Estimated by a model fitted to DFT

crystal; symmetry; system; theory; result
beta-gallia; C2/m; pair made of a vanadium interstitial defect and a lithium dopant on a gallium site; surrogate HSE06 hybrid DFT; binding energy (positive if they attract) (between neutral defects) 6.8 eV
α-Al2O3; -; Hf_Al-Li_Al complex; ML-estimated HSE06; binding energy (attraction positive) for Hf_Al(+1) + Li_Al(-1) → Hf_Al–Li_Al(0) 0.96 eV
monoclinic HfO2; P21/c; Re on Hf's site next to interstitial Mn; estimated HSE06; binding energy of the +5 complex -0.99 eV
3C-SiC; F-43m; interstitial F atom and the K-on-Si substitution side by side; ML-HSE06; pair binding energy for a Fermi level at mid-gap 1.71 eV
wurtzite GaN; P63mc; La at a site normally held by Ga as a nearest neighbour of one W atom in place of a host Ga atom; ML-HSE06; binding energy for E_F pinned at mid-gap 0.27 eV
monoclinic ZrO2; -; Cr at an interstitial site and Cl at a site normally held by O side by side; ML-HSE06; energy gain upon Cl_O(+1) + Cr_i(+1) → Cl_O–Cr_i(+2) -0.06 eV
wurtzite AlN; P63mc; Fe atom occupying an Al site next to substitutional Zn on the Al sublattice; estimated HSE06; pair binding energy for a Fermi level at the conduction band's bottom -0.49 eV
zinc-blende GaAs; F-43m; gallium atom at an interstitial site paired with interstitial sodium; surrogate HSE06; stabilization energy of the pair in Ga_i(+3) + Na_i(+1) → Ga_i–Na_i(+4) -0.83 eV